Compound	Space group	Case	Method	Remark	Result
Al2GeTe	I-42d	interstitial Ge, in the growth that favours it most	ML-r²SCAN+rVV10 with HSE06 band edges	further charges may be stable	defect formation energy at mid-gap 2.97 eV
CaZnSe$_{2}$	I-42d, No. 122	$\mathrm{N_{Se}}$	an ML model of the study of a defect (r²SCAN+rVV10, against HSE06's band edges)	further charges may be stable	defect formation energy for a midgap Fermi level, minimized over the allowed atomic chemical potentials 2.06 eV
MgBeSn$_{2}$P$_{4}$	I-4, No. 82	$\mathrm{Li_{Mg}}$, in the growth that favours it most	ML-r²SCAN with HSE06 band edges	further charges may be stable	defect formation energy at mid-gap 0.60 eV
RbCdCl$_{3}$	Pnma, No. 62	$\mathrm{Sc_{Cd}}$, in the growth that favours it most	ML-r²SCAN+rVV10 with HSE06 band edges	further charges may be stable	defect formation energy at mid-gap -0.56 eV
La$_{2}$AlGaTe$_{6}$	P2$_{1}$, No. 4	$\mathrm{Ge_{Ga}}$	an ML model of the study of a defect (r²SCAN, against HSE06's band edges)	further charges may be stable	defect formation energy for a midgap Fermi level, minimized over the allowed atomic chemical potentials 0.54 eV
olivine-type Mg$_{2}$GeS$_{4}$	-	$\mathrm{Li_{Mg}}$, in the growth that favours it most	ML-r²SCAN with HSE06 band edges	further charges may be stable	defect formation energy at mid-gap 0.16 eV
Cu$_{3}$VS$_{4}$	P-43m, No. 215	$\mathrm{P_{S}}$, in the growth that favours it most	ML-r²SCAN with HSE06 band edges	further charges may be stable	defect formation energy at mid-gap 1.12 eV
AlN	P6$_{3}$/mmc, No. 194	$\mathrm{v_{N}}$, in the growth that favours it most	ML-r²SCAN+rVV10 with HSE06 band edges	further charges may be stable	defect formation energy at mid-gap 1.74 eV
Mg$_{2}$ZnO$_{3}$	P-3m1, No. 164	$\mathrm{C_{i}}$	an ML model of the study of a defect (r²SCAN, against HSE06's band edges)	further charges may be stable	defect formation energy for a midgap Fermi level, minimized over the allowed atomic chemical potentials 6.27 eV
HfS$_{3}$	Cmcm, No. 63	$\mathrm{F_{S}}$, in the growth that favours it most	ML-r²SCAN+rVV10 with HSE06 band edges	further charges may be stable	defect formation energy at mid-gap 1.36 eV
HfO$_{2}$	P2$_{1}$/c, No. 14	$\mathrm{Sc_{Hf}}$	an ML model of the study of a defect (r²SCAN, against HSE06's band edges)	further charges may be stable	defect formation energy for a midgap Fermi level, minimized over the allowed atomic chemical potentials -0.20 eV
InSiTe	R-3m, No. 166	$\mathrm{Br_{Te}}$, in the growth that favours it most	ML-r²SCAN+rVV10 with HSE06 band edges	further charges may be stable	defect formation energy at mid-gap 0.58 eV